Learned estimates of DFT results for real and hypothetical materials

the AgSbO3/KTa0.5Nb0.5O3 interface, strained to KTaO3 (001) was studied in an ML model of a dielectric-dependent hybrid + spin-orbit coupling (remark: this method failed a lab check), where its valence-band edge of the first layer above that of the second layer equals 0.7 eV.

the β-Ga2O3/β-Al1.5In0.5O3 interface, strained to β-Al1.25Ga0.75O3 (010) was studied in an ML model of a dielectric-dependent hybrid + spin-orbit coupling (remark: this method failed a lab check), where its valence-band edge of the first layer above that of the second layer equals 0.2 eV.

Within an ML model of a dielectric-dependent hybrid + spin-orbit coupling, the NaTaO3/Sr0.5Pb0.5Zr0.25Ti0.75O3 interface, strained to SrTiO3 (001) (remark: this method failed a lab check) is found to have a valence-band edge of the first layer above that of the second layer of -1.4 eV.

Within an ML model of a dielectric-dependent hybrid + spin-orbit coupling, the β-Al0.5Ga1.5O3/β-Al1.25Ga0.75O3 interface, strained to β-Ga2O3 (001) (remark: this method failed a lab check) is found to have a valence-band edge of the first layer above that of the second layer of 0.2 eV.

Within an ML model of a dielectric-dependent hybrid + spin-orbit coupling, the AgNbO3/K0.5Ag0.5TaO3 interface, strained to KTaO3 (001) (remark: this method failed a lab check) is found to have a valence-band edge of the first layer above that of the second layer of 0.6 eV.

the β-AlGaO3/β-Al0.75Ga1.25O3 interface, strained to β-Al1.25In0.5Ga0.25O3 (−201) was studied in an ML model of a dielectric-dependent hybrid + spin-orbit coupling (remark: this method failed a lab check), where its valence-band edge of the first layer above that of the second layer equals -0.1 eV.

Within an ML model of a dielectric-dependent hybrid + spin-orbit coupling, Ba0.5Pb0.5Hf0.25Ge0.75O3/AgTaO3 on SrSnO3(001) (remark: this method failed a lab check) is found to have a valence-band edge of the first layer above that of the second layer of -0.1 eV.

Within an ML model of a dielectric-dependent hybrid + spin-orbit coupling, the β-Al0.5In0.25Ga1.25O3/β-AlIn0.25Ga0.75O3 interface, strained to β-AlIn0.5Ga0.5O3 (−201) (remark: this method failed a lab check) is found to have a valence-band edge of the first layer above that of the second layer of 0.2 eV.

the K0.5Ag0.5TaO3/NaNbO3 interface, strained to PrScO3 (001) was studied in an ML model of a dielectric-dependent hybrid + spin-orbit coupling (remark: this method failed a lab check), where its valence-band edge of the first layer above that of the second layer equals 0.0 eV.

Within an ML model of a dielectric-dependent hybrid + spin-orbit coupling, the β-Al1.5Ga0.5O3/β-AlGaO3 interface, strained to β-In0.25Ga1.75O3 (010) (remark: this method failed a lab check) is found to have a valence-band edge of the first layer above that of the second layer of -0.1 eV.

Within an ML model of a dielectric-dependent hybrid + spin-orbit coupling, PbSn0.5Ti0.5O3/KTaO3 on PbZrO3(001) (remark: this method failed a lab check) is found to have a valence-band edge of the first layer above that of the second layer of 0.6 eV.

the CaSnO3/LaScO3 interface, strained to KNbO3 (001) was studied in an ML model of a dielectric-dependent hybrid + spin-orbit coupling (remark: this method failed a lab check), where its valence-band edge of the first layer above that of the second layer equals -0.9 eV.

the Y0.5Bi0.5Ga0.25Lu0.75O3/AgTa0.25Nb0.75O3 interface, strained to Ba0.5Sr0.5TiO3 (001) was studied in an ML model of a dielectric-dependent hybrid + spin-orbit coupling (remark: this method failed a lab check), where its valence-band edge of the first layer above that of the second layer equals 0.4 eV.

Within an ML model of a dielectric-dependent hybrid + spin-orbit coupling, the β-Al0.25In0.25Ga1.5O3/β-Al1.25Ga0.75O3 interface, strained to β-Ga2O3 (−201) (remark: this method failed a lab check) is found to have a valence-band edge of the first layer above that of the second layer of 0.4 eV.

the Ba0.5Sr0.5Zr0.5Sn0.5O3/Ba0.5Pb0.5Zr0.5Hf0.5O3 interface, strained to Ba0.5Pb0.5Zr0.5Hf0.5O3 (001) was studied in an ML model of a dielectric-dependent hybrid + spin-orbit coupling (remark: this method failed a lab check), where its valence-band edge of the first layer above that of the second layer equals -0.9 eV.

β-In0.25Ga1.75O3/β-Al0.25In0.25Ga1.5O3 on β-AlGaO3(001) was studied in an ML model of a dielectric-dependent hybrid + spin-orbit coupling (remark: this method failed a lab check), where its valence-band edge of the first layer above that of the second layer equals 0.0 eV.